Estimated by a model fitted to DFT

film of LiPd(10-11) on CuAu<sub>3</sub>(111)
functional: ML-predicted r²SCAN+rVV10
work of interfacial separation: 2.6 J/m2

film of Mg(10-10) on MgTa<sub>2</sub>O<sub>6</sub>(101)
functional: ML-predicted r²SCAN+rVV10
remark: this method failed a lab check: work of separation
work of interfacial separation: 0.9 J/m2